Calculated results with some random noise added

monoclinic HfO2, nearest-neighbor pair of an extra, interstitial copper atom and magnesium replacing a hafnium atom by approximate HSE06 → binding energy (positive if they attract) (Mg_Hf(-2) + Cu_i(+2) → Mg_Hf–Cu_i(0)) 1.82 eV
wurtzite GaN, nearest-neighbour pair of substitutional B on the Ga site and a single B atom replacing Ga by approximate HSE06 → energy gain upon B_Ga(0) + B_Ga(0) → B_Ga–B_Ga(0) -0.59 eV